Surrogate-model predictions

- cubic CoGa(111) covered by CsCl-type SmRh(110): ML-r²SCAN+rVV10 work of separation (WoS) 3.51 J/m²
- P42/mcm AgTaF6(001) on R-3m BaGeF6(10-10): ML-r²SCAN+rVV10 work of separation (WoS) 0.32 J/m²